Machine-learning estimates, not calculations

Chlorine substituting for oxygen paired with hydrogen in an interstitial position in bixbyite Y$_2$O$_3$ was studied in estimated hybrid DFT (HSE06) (remark: shallow levels aren't counted), where its double acceptor level (-/2-) below E$_c$ equals 0.09 eV.
An oxygen antisite on the hafnium site paired with selenium substituting for oxygen in baddeleyite-type HfO$_2$ was studied in ML-estimated hybrid DFT (HSE06), where its binding energy of the complex (Fermi level at the host's own trapped hole's level, energy cost of separating the pair) equals 0.64 eV.
A substitutional platinum impurity paired with a substitutional selenium impurity in cubic diamond (C) was studied in ML-predicted hybrid DFT (HSE06), where its binding energy of the complex (Pt$_{\mathrm{C}}$ (q = -2) + Se$_{\mathrm{C}}$ (q = 0) -> (Pt$_{\mathrm{C}}$–Se$_{\mathrm{C}}$) (q = -2), energy cost of separating the pair) equals 3.1 eV.
Sulfur substituting for nitrogen paired with nickel in an interstitial position in c-BN was studied in ML-estimated hybrid DFT (HSE06), where its binding energy of the complex (S$_{\mathrm{N}}$ (q = +1) + Ni$_{\mathrm{i}}$ (q = -2) -> (S$_{\mathrm{N}}$–Ni$_{\mathrm{i}}$) (q = -1), energy cost of separating the pair) equals 2.36 eV.